Neural-network predictions for materials that may not exist (not first-principles results)

Calculations on V3CuRe2SiSn5 (No. 123) with ML-r²SCAN yield an ε″ (interband, 2 eV) of 22.8.
Calculations on ZnCo2La (No. 160) with ML-r²SCAN yield a largest principal plasma frequency of 3.85 eV.
With ML-r2SCAN+U, we obtain for WCoGdAgO6 (No. 4) a predicted V(dE_g/dV) of 2.65 eV.
With ML-HSE06, we obtain for CdTeI (No. 12) a predicted band gap with SOC of 1.63 eV.
Calculations on a film of YAg(110) [Pm-3m] on Gd3BiO3(100) [C2/m] with ML-r2SCAN+rVV10 with HSE06 band edges (remark: this method failed a lab check; 4f levels left out) yield an EF − Ev at the interface of -0.17 eV.
Calculations on MgAg2GeS4 (No. 121) with ML-r²SCAN yield a vib. free energy (50 K) of 35.6 meV atom⁻¹.
With ML-r²SCAN, we obtain for Y4SiS4 (No. 87) a single-crystal elastic constant C33 of 165 GPa.
Calculations on GaMnLi2Se4 (No. 82) with ML-r2SCAN+rVV10 yield a mass density of 4.07 g/cm^3.